Rough figures, taken from calculations and perturbed at random

{"compound": "magnesium oxide MgO", "space_group": "Fm-3m, no. 225", "system": "Mg-site B adjacent to a missing O atom", "method": "approximate HSE06", "remark": "B_Mg–v_O can rearrange into a lower defect", "(2+/+) charge transition level below the CBM [eV]": 2.8}